Machine-learning estimates, not calculations

Crystal & Method & Remark & Work of separation [J/m²] \\
\hline
Ni$_2$Si(001) [Pnma] on a NiGe(001) [Pnma] substrate & ML-r²SCAN+rVV10 & - & 3.3 \\
matlockite-type LaOCl(001) covered by La(111) & ML-r²SCAN+rVV10 & this method failed a lab check: a work of adhesion's change between two substrates & 0.63 \\
NiAl(110) [Pm-3m] on a NiBr$_2$(0001) [R-3m] substrate & ML-r²SCAN+rVV10 & this method failed a lab check: work of separation & 0.31 \\
CoPt(001) [P4/mmm] on a Sr$_2$Ge(001) [Pnma] substrate & ML-r²SCAN+rVV10 & this method failed a lab check: work of separation & 2.53 \\
MnIr(112) [P4/mmm] on a TlInS$_2$(0001) [P6$_3$/mmc] substrate & ML-r²SCAN+rVV10 & this method failed a lab check: work of separation & 1.02 \\
cubic perovskite-type KTaO$_3$(110) covered by Os(0001) & ML-r²SCAN+rVV10 & this method failed a lab check: a work of adhesion's change between two substrates & 1 \\
Pnnm Zr2Se(010) on Fm-3m Al(111) & ML-r²SCAN+rVV10 & - & 2.34 \\
Fm-3m GeTe(100) on P3121 Te(10-10) & ML-r²SCAN+rVV10 & - & 0.33 \\
Pm-3n Mo3Si(110) on Fm-3m Rb2TeCl6(110) & ML-r²SCAN+rVV10 & this method failed a lab check: work of separation & 2.35 \\
LaMg$_3$(100) [Fm-3m] on a Cu$_2$ZnSnS$_4$(100) [I-4] substrate & ML-r²SCAN+rVV10 & this method failed a lab check: work of separation & 2.59 \\
Ta$_5$B$_6$(010) [Cmmm] on a La$_2$SiO$_5$(100) [P2$_1$/c] substrate & ML-r²SCAN+rVV10 & this method failed a lab check: work of separation & 1.33 \\
Nb$_3$Au(111) [Pm-3n] on a PtCoO$_2$(0001) [R-3m] substrate & ML-r²SCAN+rVV10 & - & 6.31 \\
scheelite-type CaMoO$_4$(112) covered by Sb(0001) & ML-r²SCAN+rVV10 & this method failed a lab check: a work of adhesion's change between two substrates & 0.3 \\
Pmn21 WTe2(001) on R-3m Ca2Pt3O8(0001) & ML-r²SCAN+rVV10 & this method failed a lab check: work of separation & 0.45 \\
AgGaTe$_2$(101) [I-42d] on an YPtSb(110) [F-43m] substrate & ML-r²SCAN+rVV10 & - & 1.14 \\
P-421c Pd4Se(001) on I4/mmm Rb2HgO2(001) & ML-r²SCAN+rVV10 & this method failed a lab check: work of separation & 0.44 \\
ZnO(11-20) [P6$_3$mc] on a GdScO$_3$(001) [Pnma] substrate & ML-r²SCAN+rVV10 & - & 1.79 \\
PdSb$_2$(111) [Pa-3] on a Sr$_2$Si(100) [Pnma] substrate & ML-r²SCAN+rVV10 & this method failed a lab check: work of separation & 1.94 \\
TaN(10-10) [P-6m2] on a BaAg$_5$(10-10) [P6/mmm] substrate & ML-r²SCAN+rVV10 & - & 1.71 \\
Ru$_7$B$_3$(10-10) [P6$_3$mc] on a WSi$_2$(001) [I4/mmm] substrate & ML-r²SCAN+rVV10 & - & 4.64 \\
Ta$_2$N(0001) [P-31m] on a VIr$_3$(111) [Pm-3m] substrate & ML-r²SCAN+rVV10 & - & 6.16 \\
Fm-3m Co2MnGe(110) on Pm-3m BaSnO3(100) & ML-r²SCAN+rVV10 & this method failed a lab check: work of separation & 2.2 \\
Bi$_2$O$_2$Te(101) [I4/mmm] on a Pr$_2$O$_2$Te(101) [I4/mmm] substrate & ML-r²SCAN+rVV10 & - & 1.28 \\
Ni$_2$In$_3$(0001) [P-3m1] on a GaP(100) [F-43m] substrate & ML-r²SCAN+rVV10 & this method failed a lab check: work of separation & 1.6 \\
Immm Rb2PtS2(011) on R3m RbIO3(11-20) & ML-r²SCAN+rVV10 & - & 0.53 \\
R-3m PtCoO2(01-12) on Pm-3n Mo3Ge(110) & ML-r²SCAN+rVV10 & - & 3.3 \\
In$_2$O$_3$(11−20) (corundum type) covered by Ir(111) & ML-r²SCAN+rVV10 & this method failed a lab check: a work of adhesion's change between two substrates & 1.69 \\
P-31m Ta2N(0001) on Pmmn CuTe(001) & ML-r²SCAN+rVV10 & - & 2.07 \\
YZn(100) [Pm-3m] on a Ti$_5$Al$_2$C$_3$(0001) [R-3m] substrate & ML-r²SCAN+rVV10 & - & 3.43 \\
TaN(10-10) [P-6m2] on an ErMg(100) [Pm-3m] substrate & ML-r²SCAN+rVV10 & - & 3.29 \\
CuAlS$_2$(101) [I-42d] on a Be$_2$C(111) [Fm-3m] substrate & ML-r²SCAN+rVV10 & - & 0.75 \\
Fm-3m Al(111) on P4/mmm TaRu(101) & ML-r²SCAN+rVV10 & - & 3.47 \\